Estimates, from a fitted model

# ML-estimated bulk modulus K [GPa]; ML-estimated volume per atom [Å³]
B5.95Pd0.05P is 190 8.7
Nb3In0.5336Ga0.0054Te4 is 74 25
Fe3As0.6S0.4 [I-4] is 130 12.7
EuGa3Ir is 90 19.0
P4H4S6NBr is 13 18.9
GeSb2Zn is 57 28
HK3Se is 19 28
As6Mn3Ni20 is 160 12.1